Approximate values from a learned model for known or invented materials (not calculations)

Compound	Space group	Functional	Result
trigonal MgAl₂BiMo₂O₆	P3m1	ML-DFT (r2SCAN)	enthalpy of formation -2.33 eV per atom
hexagonal Y₃Mg₃RhCu₂	P6̄2m	ML-DFT (r2SCAN)	intraband plasma frequency 3.60 eV